Neural-network predictions for real and hypothetical materials (not calculations).

bilayer NbCoTe4 / ML-r2SCAN+rVV10 (remark: this method failed a lab check) / ideal work of separation 0.365 J/m²
InCdSb [F$\bar{4}$3m], (110)-oriented surface / an ML model of the study of adsorption in HSE06 (starting from r2SCAN's structures) / OH adsorption energy (HSE06) 0.30 eV
KInS$_{2}$ [I$\bar{4}$2d], sulfur antisite on the indium site (S$_\text{In}$) / ML-HSE06 (remark: further charges may be stable) / (+1/0) donor level above the valence band 1.05 eV
ordered Sn$_{0.5}$Si$_{0.5}$P [I$\bar{4}$2d] / ML-r2SCAN / average linear thermal expansion coefficient at 300 K 5.5 ppm/°C